Surrogate-model predictions

* HfO2 in P21/c, -5 state of In on Hf moving with a neighbouring V_Hf, monoclinic: estimated r2SCAN migration energy 2.47 eV